Surrogate-model predictions for known or invented materials

When a neutral N monovacancy in CsHf₅Zr₂N₈ in R3̄m, No. 166 (N-rich regime) is calculated with ML-r2SCAN, the formation energy is 3.6 eV. When ZnGa₂O₄(110) deposited on Sm₂O₂Te(103) is calculated with ML-r²SCAN+rVV10 (remark: this method failed a lab check), the work of separation is 1.5 J/m². We ran ML-r2SCAN on a-Co₉₅Nb₁B₄ (at.%) (remark: a learned potential made the glass; the modulus is about 15% above a fully relaxed glass's) and found that its Young's modulus is 157 GPa. We ran ML-RPBE on the (051) surface of ScTi in Pmmm and found that its adsorption energy of Cl by RPBE is -2.9 eV.